Estimates from a network trained on simulations for real and hypothetical materials:

ML-r²SCAN+rVV10 run on P3H6N8 (#2) finished: predicted min. direct gap = 4.98 eV
ML-r²SCAN+rVV10 run on Rb8I5Br3 (#166) finished: predicted min. direct gap = 4.40 eV